Estimated by a model fitted to DFT

Q: What does surrogate HSE06 give for a substitutional indium impurity at the hafnium site complexed with an iron interstitial defect in monoclinic hafnia?
A: The binding energy ((In(Hf)-Fe(i))[2+] from In(Hf)[1-] + Fe(i)[3+], positive if bound) is 1.11 eV.

Task: estimate the surrogate HSE06 result for interstitial Cr next to interstitial Cr in 4H-SiC (P63mc).
Answer: binding energy (neutral defects, positive if bound) 1.69 eV

Task: estimate the ML-HSE06 result for a substitutional titanium impurity at the aluminum site complexed with a substitutional yttrium impurity at the aluminum site in θ-aluminum oxide.
Answer: binding energy (Fermi energy at mid-gap, positive if bound) 0.15 eV

Q: What does ML-predicted HSE06 give for a substitutional silicon impurity at the gallium site complexed with a substitutional yttrium impurity at the gallium site in alpha-gallium nitride?
A: The binding energy (neutral defects, positive if bound) is 0.14 eV.

Task: estimate the ML-predicted HSE06 result for B on Al's site next to La on Al's site in wurtzite AlN (P63mc).
Answer: binding energy (neutral defects, positive if bound) 0.59 eV

Q: What does estimated HSE06 give for a substitutional germanium impurity at the boron site complexed with a substitutional tin impurity at the boron site in hexagonal boron nitride?
A: The binding energy (Fermi energy at the conduction band edge, positive if bound) is -0.07 eV.